Neural-network predictions for known or invented materials.

Task: estimate the ML-r²SCAN+rVV10 result for In6RbBTe3S5 [Pnnm, orthorhombic].
Answer: predicted least direct gap with spin-orbit coupling 1.22 eV